ML-DFT (r2SCAN) gives SrO2·8H2O (P2/c, no. 13) a hole effective mass of 17 m_e.

ML-r2SCAN+rVV10 gives Ca3Na3Ba6Sb3As8 (C2/c, no. 15) a hole effective mass of 1.3 m_e.